Estimates for ideal, clean interfaces

Q: What does ML-r2SCAN+rVV10 give for Fd-3m Ca2Ta2O7(110) on F-43m ZnTe(110)?
A: The work of separation is 0.39 J/m².

Q: What does ML-r2SCAN+rVV10 give for orthorhombic V$_3$B$_4$(110)/hexagonal CdS(10-10) (remark: this method failed a lab check: work of separation)?
A: The work of separation is 1.41 J/m².

Q: What does ML-r2SCAN+rVV10 give for kagome CoSn(20-21)/hcp Os(0001)?
A: The work of separation is 3.98 J/m².

Q: What does ML-r2SCAN+rVV10 give for β′-TaRu(110)/cubic MgAg(100)?
A: The work of separation is 2.87 J/m².

Task: estimate the ML-r2SCAN+rVV10 result for cubic TiC(100)/rhombohedral SrNiF$_6$(10-10) (remark: this method failed a lab check: work of separation).
Answer: work of separation 1.64 J/m²

Q: What does ML-r2SCAN+rVV10 give for cubic PtSn$_2$(110)/orthorhombic Ru$_5$Si$_3$(110)?
A: The work of separation is 2.69 J/m².

Q: What does ML-r2SCAN+rVV10 give for Im-3m Mo(111) on I-42d MgGeP2(100) (remark: this method failed a lab check: work of separation)?
A: The work of separation is 3.61 J/m².

Q: What does ML-r2SCAN+rVV10 give for rutile RuO$_2$(110)/cubic CsH(100) (remark: this method failed a lab check: work of separation)?
A: The work of separation is 0.84 J/m².

Task: estimate the ML-r2SCAN+rVV10 result for orthorhombic CaZrO$_3$(010)/cubic AgBr(100).
Answer: work of separation 1.01 J/m²

Q: What does ML-r2SCAN+rVV10 give for orthorhombic BaMgF$_4$(010)/cubic KZnF$_3$(110)?
A: The work of separation is 0.69 J/m².

Q: What does ML-r2SCAN+rVV10 give for hexagonal La$_{10}$Si$_8$O$_3$(10-10)/L12 ScRh$_3$(111)?
A: The work of separation is 3.24 J/m².

Q: What does ML-r2SCAN+rVV10 give for the PtCoO$_2$(01−12)–Al(001) interface (remark: this method has passed no lab check, and failed one on pairs that react)?
A: The work of separation is 2.95 J/m².

Task: estimate the ML-r2SCAN+rVV10 result for Fm-3m Au(100) on R-3m B(11-20) (remark: this method failed a lab check: work of separation).
Answer: work of separation 2.59 J/m²

Task: estimate the ML-r2SCAN+rVV10 result for C2/m Ni3Sn4(100) on Pm-3m BaSnO3(100) (remark: this method failed a lab check: work of separation).
Answer: work of separation 1.73 J/m²

Q: What does ML-r2SCAN+rVV10 give for tetragonal FePt(100)/monoclinic Pd$_7$Se$_2$(10-1)?
A: The work of separation is 3.44 J/m².

Q: What does ML-r2SCAN+rVV10 give for cubic Sr$_3$SnO(100)/rhombohedral MgTiO$_3$(10-14) (remark: this method failed a lab check: work of separation)?
A: The work of separation is 1.16 J/m².

Q: What does ML-r2SCAN+rVV10 give for rhombohedral RbDyO$_2$(0001)/rhombohedral Ba$_3$As$_2$O$_8$(0001)?
A: The work of separation is 0.64 J/m².

Task: estimate the ML-r2SCAN+rVV10 result for Fm-3m LaMg3(100) on Fm-3m HoS(100).
Answer: work of separation 1.38 J/m²

Task: estimate the ML-r2SCAN+rVV10 result for the Nb$_2$C(0001)–Al(001) interface (remark: this method has passed no lab check, and failed one on pairs that react).
Answer: work of separation 4.3 J/m²

Task: estimate the ML-r2SCAN+rVV10 result for Fm-3m LaH2(111) on Pbcn Mo2C(101).
Answer: work of separation 2.56 J/m²

Task: estimate the ML-r2SCAN+rVV10 result for orthorhombic Nb$_2$C(100)/CaCu5-type YCo$_5$(10-10).
Answer: work of separation 4.72 J/m²

Task: estimate the ML-r2SCAN+rVV10 result for fcc Co(100)/monoclinic MgWO$_4$(110) (remark: this method failed a lab check: work of separation).
Answer: work of separation 1.01 J/m²

Task: estimate the ML-r2SCAN+rVV10 result for tetragonal Ti$_5$Te$_4$(110)/fcc Th(111).
Answer: work of separation 1.66 J/m²

Q: What does ML-r2SCAN+rVV10 give for cubic AlAs(110)/trigonal Rb$_2$PtC$_2$(10-10)?
A: The work of separation is 0.32 J/m².

Task: estimate the ML-r2SCAN+rVV10 result for P63/mmc Mo2GaC(0001) on P21/c MoO2(10-1).
Answer: work of separation 3.23 J/m²

Q: What does ML-r2SCAN+rVV10 give for I41md NbP(101) on I4/mmm Tb2O2Te(103) (remark: this method failed a lab check: work of separation)?
A: The work of separation is 1.34 J/m².

Task: estimate the ML-r2SCAN+rVV10 result for orthorhombic As$_2$SO$_6$(001)/monoclinic Ta$_2$O$_5$(100).
Answer: work of separation 0.7 J/m²

Task: estimate the ML-r2SCAN+rVV10 result for P4/mmm MnPd(101) on R-3m B6As(01-12) (remark: this method failed a lab check: work of separation).
Answer: work of separation 2.71 J/m²

Task: estimate the ML-r2SCAN+rVV10 result for rhombohedral RbSmO$_2$(10-14)/tetragonal MnO$_2$(110).
Answer: work of separation 1.39 J/m²

Task: estimate the ML-r2SCAN+rVV10 result for cubic Ir(111)/hexagonal Hf$_5$Si$_3$(0001).
Answer: work of separation 4.88 J/m²

Task: estimate the ML-r2SCAN+rVV10 result for the LaB$_6$(111)–Os(0001) interface (remark: this method has passed no lab check, and failed one on pairs that react).
Answer: work of separation 3.18 J/m²

Q: What does ML-r2SCAN+rVV10 give for tetragonal Hf$_3$Si$_2$(111)/cubic MgS(100) (remark: this method failed a lab check: work of separation)?
A: The work of separation is 1.1 J/m².